Properties predicted by machine learning for materials that may not exist (not calculations)

AlHg₂NaTe₄(010) surface in C222₁, no. 20; ML-DFT (r2SCAN); specific surface energy: 0.15 J/m2
amorphous Zr52Si48; ML-DFT (r2SCAN) (remark: a learned potential made the glass; the modulus is about 15% above a fully relaxed glass's); Young's modulus (Y): 143 GPa